Values estimated by a neural network for possibly hypothetical materials (not calculations):

| crystal | symmetry | method | result |
|---|---|---|---|
| K3 Mg4 O12 Rb1 W2 | C2/m | ML-HSE06 hybrid DFT | predicted smallest direct gap including spin–orbit coupling (SOC) 5.0 eV |
| Au1 Sn1 Y1 | Imm2 | ML-r2SCAN meta-GGA | B 88 GPa |
| Co1 Hf31 Mg8 N40 | P4/m | ML-r2SCAN meta-GGA | magnetic moment per atom 0.00 μB per atom |
| Mg3TiIn2 | Immm | ML-r2SCAN meta-GGA | B 55 GPa |